Task: estimate the ML-r2SCAN meta-GGA result for Ru with Ga in solid solution (400 K).
Answer: Gibbs energy of GB segregation -0.53 eV

Task: estimate the ML-r2SCAN meta-GGA result for Mn in Ta at 600 K.
Answer: Gibbs energy of GB segregation -0.70 eV

Q: What does ML-r2SCAN meta-GGA give for Co in Pt at 800 K?
A: The Gibbs energy of GB segregation is 0.05 eV.

Q: What does ML-r2SCAN meta-GGA give for Pd with Tl in solid solution (750 K)?
A: The Gibbs energy of GB segregation is -0.26 eV.

Q: What does ML-r2SCAN meta-GGA give for Au with Pd in solid solution (700 K)?
A: The Gibbs energy of GB segregation is -0.06 eV.

Task: estimate the ML-r2SCAN meta-GGA result for Te in Pt at 750 K.
Answer: Gibbs energy of GB segregation -0.72 eV

Q: What does ML-r2SCAN meta-GGA give for Ru with Rh in solid solution (750 K)?
A: The Gibbs energy of GB segregation is -0.18 eV.

Task: estimate the ML-r2SCAN meta-GGA result for Ir with Fe in solid solution (400 K).
Answer: Gibbs energy of GB segregation -0.18 eV

Task: estimate the ML-r2SCAN meta-GGA result for Br solute in hcp Co at 700 K.
Answer: Gibbs energy of GB segregation -1.10 eV

Task: estimate the ML-r2SCAN meta-GGA result for Pt with Al in solid solution (900 K).
Answer: Gibbs energy of GB segregation 0.01 eV

Task: estimate the ML-r2SCAN meta-GGA result for O in Rh at 900 K.
Answer: Gibbs energy of GB segregation -1.11 eV

Q: What does ML-r2SCAN meta-GGA give for Ti in Ni at 500 K?
A: The Gibbs energy of GB segregation is -0.41 eV.

Q: What does ML-r2SCAN meta-GGA give for Ir in Pd at 850 K?
A: The Gibbs energy of GB segregation is -0.13 eV.

Q: What does ML-r2SCAN meta-GGA give for Al with Sc in solid solution (500 K)?
A: The Gibbs energy of GB segregation is -0.38 eV.

Q: What does ML-r2SCAN meta-GGA give for Fe in Ag at 400 K?
A: The Gibbs energy of GB segregation is -0.09 eV.

Q: What does ML-r2SCAN meta-GGA give for Ta with K in solid solution (650 K)?
A: The Gibbs energy of GB segregation is -1.76 eV.

Q: What does ML-r2SCAN meta-GGA give for Rh with Ti in solid solution (500 K)?
A: The Gibbs energy of GB segregation is -0.16 eV.

Task: estimate the ML-r2SCAN meta-GGA result for Co with Ba in solid solution (900 K).
Answer: Gibbs energy of GB segregation -2.18 eV

Task: estimate the ML-r2SCAN meta-GGA result for Mo with Sb in solid solution (800 K).
Answer: Gibbs energy of GB segregation -1.09 eV

Task: estimate the ML-r2SCAN meta-GGA result for Ta with Ti in solid solution (750 K).
Answer: Gibbs energy of GB segregation -0.40 eV

Q: What does ML-r2SCAN meta-GGA give for Al with Tc in solid solution (650 K)?
A: The Gibbs energy of GB segregation is -0.27 eV.

Task: estimate the ML-r2SCAN meta-GGA result for In in Ag at 400 K.
Answer: Gibbs energy of GB segregation -0.14 eV

Task: estimate the ML-r2SCAN meta-GGA result for Al with Mg in solid solution (550 K).
Answer: Gibbs energy of GB segregation -0.32 eV

Task: estimate the ML-r2SCAN meta-GGA result for P in Al at 900 K.
Answer: Gibbs energy of GB segregation -0.56 eV

Task: estimate the ML-r2SCAN meta-GGA result for Li in Cu at 850 K.
Answer: Gibbs energy of GB segregation -0.23 eV

Task: estimate the ML-r2SCAN meta-GGA result for Al with La in solid solution (500 K).
Answer: Gibbs energy of GB segregation -1.82 eV

Q: What does ML-r2SCAN meta-GGA give for Ag with Cr in solid solution (600 K)?
A: The Gibbs energy of GB segregation is -0.04 eV.

Q: What does ML-r2SCAN meta-GGA give for Ni with Ta in solid solution (550 K)?
A: The Gibbs energy of GB segregation is -0.51 eV.

Q: What does ML-r2SCAN meta-GGA give for Ti with Rh in solid solution (700 K)?
A: The Gibbs energy of GB segregation is -0.51 eV.

Q: What does ML-r2SCAN meta-GGA give for Ag with K in solid solution (500 K)?
A: The Gibbs energy of GB segregation is -0.86 eV.

Task: estimate the ML-r2SCAN meta-GGA result for Cu with Ti in solid solution (500 K).
Answer: Gibbs energy of GB segregation -0.45 eV

Q: What does ML-r2SCAN meta-GGA give for Ag with Hg in solid solution (550 K)?
A: The Gibbs energy of GB segregation is -0.14 eV.